{"compound": "monoclinic Eu3Si2As4", "space_group": "C2/c, no. 15", "system": "sulfur on the arsenic site (S_As), in the growth that favours it most", "method": "ML-r²SCAN+rVV10 with HSE06 band edges", "remark": "further charges may be stable", "ΔH_f (E_F = E_VBM + E_g/2) [eV]": 0.89}